tetragonal CoAs2Rh6 (I4/mmm, No. 139); ML-r²SCAN; resistivity at 300 K 20 μΩ cm
orthorhombic KNa2MgBe3Cu4 (Pmm2, No. 25); ML-r²SCAN; resistivity at 300 K 14 μΩ cm
hexagonal PdTe (P63/mmc, No. 194); ML-r²SCAN; resistivity at 300 K 28 μΩ cm
CaIr2Ge2 (I4/mmm); ML-PBEsol with spin–orbit coupling; resistivity at 300 K 17 μΩ cm